Approximate values from a learned model for possibly hypothetical materials (not simulated directly)

Task: estimate the ML-r2SCAN meta-GGA result for the (100) surface of Ti6Co4Cu6Pt3 intermetallic (space group P2/m).
Answer: work function 4.48 eV

Q: What does ML-r2SCAN meta-GGA give for the InAlAs2 (001)/Eu interface?
A: The interface energy is -3.04 J m-2.

Task: estimate the ML-r²SCAN+rVV10 with HSE06 band edges result for a film of Ir (111) on ZnWO4 (010) (wolframite structure).
Answer: n-type Schottky barrier height 0.87 eV

Task: estimate the ML-r²SCAN+rVV10 result for a film of Ni (001) on CoSi (001) (FeSi structure) (remark: this method failed a lab check).
Answer: work of separation 4.30 J m-2